the a-Ti0.7Hf0.3O2/InP interface was studied in ML-r²SCAN with hybrid band edges (remark: a learned potential made the glass; this method failed a lab check), where its conduction band offset (Ti0.7Hf0.3O2 minus InP) equals 1.45 eV.

Within ML-DFT (r2SCAN), tetragonal MgPd6Bi(100) surface (P4/mmm) is found to have a WF of 4.49 eV.

Within ML-hybrid DFT (HSE06), triclinic C10H18N2O2 (P-1) is found to have a predicted band-gap energy of 5.99 eV.

rhombohedral Cu3Ge2Se5S3 (R-3m) was studied in ML-optB86b-vdW, where its enthalpy of formation equals -0.17 eV/atom.